Task: estimate the ML-DFT-r2SCAN result for crystalline PdRe on amorphous HfO2 (remark: a learned potential made the glass).
Answer: unrelaxed work of separation 1.93 J/m²

Task: estimate the ML-r²SCAN+U+rVV10 result for CsSrMnCl$_5$ (cesium strontium manganese chloride) in #72.
Answer: hole mass 7.2 m_e

Task: estimate the ML-r²SCAN+rVV10 result for Mg$_3$P$_2$(110) with a Hf$_2$Si(101) overlayer (remark: this method failed a lab check).
Answer: work of separation 1.99 J/m²

Task: estimate the ML-r²SCAN, quasi-harmonic to first order result for Zr2NiP2 in P63/mmc.
Answer: mean linear thermal expansion at 300 K by r2SCAN 8.3 10⁻⁶/K

Task: estimate the ML-DFT-r2SCAN result for V$_5$Al$_8$ intermetallic in #42.
Answer: bulk modulus 120 GPa

Q: What does ML-r²SCAN with HSE06 band edges give for C incorporated on the O sublattice in dimagnesium diborate in #2 (under the most favorable growth conditions for the defect) (remark: further charges may be stable)?
A: The formation energy with Fermi level in mid gap is 3.40 eV.

Q: What does ML-r²SCAN+U give for W$_4$Mo$_4$CuInO$_{24}$ in #1?
A: The bulk modulus is 62 GPa.

Task: estimate the ML-DFT-r2SCAN result for amorphous silicon strontium oxynitride (Si$_{0.83}$Sr$_{0.17}$O$_{0.953}$N$_{0.584}$) (remark: a learned potential made the glass).
Answer: estimated gap with tail states 3.38 eV

Q: What does ML-HSE06 + SOC give for the Al$_{0.8125}$Ga$_{0.1875}$N–In$_{0.25}$Ga$_{0.75}$N heterointerface on Al$_{0.75}$Ga$_{0.25}$N(0001) (remark: this method failed a lab check)?
A: The hole barrier from the first layer into the second is -1.00 eV.

Q: What does ML-DFT-r2SCAN give for the (316) surface of Au$_7$ZnPd$_2$ intermetallic in #139?
A: The work function is 5.01 eV.

Q: What does ML-r²SCAN+rVV10 give for F-43m ZnS(110) on Im-3m W(110) (remark: this method failed a lab check)?
A: The work of separation is 2.32 J/m².

Q: What does ML-DFT-HSE06 give for Sb incorporated on the Te sublattice in SnAg$_2$TeS$_2$ in #44 (remark: further charges may be stable)?
A: The transition level above valence band (0/-1) is 0.65 eV.

Task: estimate the ML-r²SCAN+rVV10 with HSE06 band edges result for BaTe(100) on a Na$_2$S(111) substrate.
Answer: valence offset (film less substrate) 1.02 eV

Q: What does ML-DFT-r2SCAN give for MnNi3Cu4 in R-3m?
A: The estimated band gap is 0.00 eV.

Q: What does an ML model of a dielectric-dependent hybrid + SOC give for the KTa$_{0.5}$Nb$_{0.5}$O$_3$–PbTiO$_3$ heterointerface on Ba$_{0.5}$Sr$_{0.5}$Zr$_{0.75}$Sn$_{0.25}$O$_3$(001) (remark: this method failed a lab check)?
A: The hole barrier from the first layer into the second is -0.73 eV.

Q: What does ML-r²SCAN+rVV10 give for BeGaSiP3 in P1?
A: The mean electron effective mass is 0.40 electron masses.

Task: estimate the ML-DFT-r2SCAN result for BaGdNbO$_5$ (barium gadolinium niobium oxide) in #182.
Answer: hole mass 2.57 m_e

Task: estimate the ML-r²SCAN+rVV10 with HSE06 band edges result for Os(0001) on BiOCl(001) (matlockite structure).
Answer: electron barrier 0.08 eV

Q: What does ML-r²SCAN+rVV10 give for amorphous Te$_{0.94}$Ge$_{0.06}$ (remark: a learned potential made the glass)?
A: The Young's modulus is 19.0 GPa.

Task: estimate the ML-DFT-r2SCAN result for ZnTiB$_2$O$_6$ in #14.
Answer: mean linear thermal expansion at 300 K 7.8 ppm/K

Task: estimate the ML-PBEsol + SOC result for palladium monotelluride in #194.
Answer: resistivity at 300 K 27.0 μΩ cm

Q: What does ML-DFT-r2SCAN give for SnMnRhPd in F-43m?
A: The plasma frequency is 6.01 eV.

Task: estimate the ML-r²SCAN+rVV10 result for amorphous Al$_{0.86}$Ca$_{0.14}$O$_{1.43}$ (remark: a learned potential made the glass).
Answer: formation energy -3.26 eV/atom

Q: What does ML-DFT-r2SCAN give for amorphous Al95Sc5 oxide (remark: a learned potential made the glass)?
A: The static dielectric constant is 9.0.

Task: estimate the ML-r²SCAN with hybrid band edges result for an amorphous LaO$_{0.91}$N$_{0.39}$/Ge stack (remark: a learned potential made the glass; this method failed a lab check).
Answer: electron barrier 1.39 eV

Task: estimate the ML-r²SCAN with HSE06 band edges result for V$_3$Sn/Si(001), with segregated Se (remark: this method failed a lab check).
Answer: electron barrier 0.39 eV

Task: estimate the ML-DFT-HSE06 result for MnRbSiCl$_6$ in #8.
Answer: estimated band gap 2.87 eV

Task: estimate the ML-DFT-r2SCAN result for the interface between Pt$_3$Ca and amorphous Al$_2$O$_3$ (remark: a learned potential made the glass).
Answer: unrelaxed work of separation 1.74 J/m²

Task: estimate the ML model of the study of adsorption in HSE06 (starting from r²SCAN's structures) result for the (130) surface of YPdAu intermetallic in #63.
Answer: adsorption energy of C by HSE06 3.70 eV

Task: estimate the ML-DFT-r2SCAN result for the (010) surface of RhMoTe (rhodium molybdenum telluride) in #14.
Answer: surface energy 0.50 J/m²

Task: estimate the ML-DFT-r2SCAN result for a magnesium metaborate(010) slab in #43 (from the bulk band edges).
Answer: ionization potential 7.81 eV

Q: What does ML-DFT-r2SCAN give for amorphous La80Sb20 oxide (remark: a learned potential made the glass)?
A: The static dielectric constant is 23.2.